Properties predicted by machine learning (not calculations)

Within ML-HSE06 hybrid DFT, LaPuN2Cl [P21/m] is found to have an estimated band gap of 1.89 eV.
Cu3Mn2SbO6 [C2/m] was studied in ML-HSE06 hybrid DFT, where its estimated band gap equals 1.92 eV.
Cr4 O15 Y2 [P2₁/c] was studied in an ML model of an optimally tuned hybrid with spin-orbit coupling, where its estimated band gap equals 4.64 eV.
Within ML-HSE06 hybrid DFT, S1 Te3 Zn4 [Pmc2₁] is found to have an estimated band gap of 2.15 eV.